Estimated by a model fitted to DFT

We ran ML-estimated r2SCAN+rVV10 on marcasite-type CuSe2(010)/monoclinic BiSe2(100) (remark: this method failed a lab check: work of separation) and found that its interface separation energy is 0.38 J m⁻².
We ran ML-estimated r2SCAN+rVV10 on P-6m2 NbN(10-10) on I41/amd Mo2N(001) and found that its interface separation energy is 4.53 J m⁻².